Ba₂InO₅Y [Cmc2₁, No. 36]
functional: ML-r2SCAN+U
phonon cutoff frequency: 590 cm^-1

Fe₃H₆O₁₄RbS₂ [R-3m, No. 166]
functional: ML-r2SCAN+U
phonon cutoff frequency: 3696 cm^-1